Approximate values: calculated results with some random noise added.

We consider a carbon atom occupying an oxygen lattice site complexed with a tin atom occupying a hafnium lattice site in monoclinic HfO₂, for which the approximate DFT-HSE06 pairing energy ((C_{O}-Sn_{Hf})•• formed from C_{O}•• + Sn_{Hf}×, energy cost of separating the pair) is about 1.0 eV.
The pairing energy ((C_{O}-Ca_{Zr})′′ formed from C_{O}× + Ca_{Zr}′′, energy cost of separating the pair) that approximate PBE0 assigns to a carbon atom occupying an oxygen lattice site complexed with a calcium atom occupying a zirconium lattice site in monoclinic ZrO₂ is 0.38 eV.
The approximate DFT-HSE06 data give the pairing energy ((Al_{Si}-Cᵢ)′′ formed from Al_{Si}′ + Cᵢ′, energy cost of separating the pair) for an aluminum atom occupying a silicon lattice site complexed with a carbon interstitial in 4H-SiC (No. 186) as -0.05 eV.
With the approximate DFT-r2SCAN functional, the pairing energy ((P_{Si}-P_{Si})′′ formed from P_{Si}′ + P_{Si}′, energy cost of separating the pair) for a phosphorus atom occupying a silicon lattice site complexed with a phosphorus atom occupying a silicon lattice site in beta-Si₃N₄ (No. 176) works out to 0.5 eV.
